# A fitted model's guesses for real and hypothetical materials (not calculations)

Task: estimate the ML-r²SCAN result for Ca3Mn4V8Sb36 [Im-3].
Answer: average imaginary part of the interband relative permittivity (800–2500 nm) 29

Task: estimate the ML-r2SCAN+rVV10 result for tetragonal TiAlN₂(001) [rock salt (100)] deposited on rhombohedral RbLuO₂(0001), lattice match 2.
Answer: interfacial dipole 1.1 eV

Q: What does ML-r2SCAN+rVV10 give for amorphous silicon aluminum boron oxynitride (Si₀.₇₆Al₀.₁₅B₀.₀₉O₀.₉₂N₀.₆₄) (remark: a learned potential made the glass)?
A: The average coordination number of the cations is 3.9.

Q: What does ML-HSE give for Cs3Rb3Mg2Sn2Pb2Br18 [P-3m1]?
A: The predicted band gap including spin-orbit coupling is 2.1 eV.